Estimates, from a fitted model

For each compound: ML-estimated ε_0; ML-estimated total thermal conductivity [W/(m K)]
Mg0.99Mn0.01O2H2 = 7.6 15.7
Ho13Nd3O24 = 15 3.68
Ba0.3Sr0.7PdO3 = 16 2.67
Zn0.22Cd0.78Sb2 = 24 1.45
Ba2TbTa0.25Nb0.75Ce0.018O6.036 (space group I4/m) = 38 2.20
BiO6Sr2Ta = 68 1.36
Cl2O15Pb5Zr3 = 46 1.02
AgTa0.49Nb0.51O3 = 410 1.93
Sr3BiB3O9 = 14 1.23
GaNaSe2 = 12 1.62
Ba7Ce2S19Sb2Zr2 = 25 0.59